* RhTe2/monolayer ZrS2 junction: ML-r2SCAN+rVV10 unrelaxed separation energy per unit area 0.28 J/m^2
* monolayer PtS2 on CuZn(110): ML-r2SCAN+rVV10 unrelaxed separation energy per unit area 0.99 J/m^2
* Pd (111)/monolayer ZrS2 junction: ML-r2SCAN+rVV10 unrelaxed separation energy per unit area 1.60 J/m^2
* monolayer HfS2 on Ru(10-11): ML-r2SCAN+rVV10 unrelaxed separation energy per unit area 1.88 J/m^2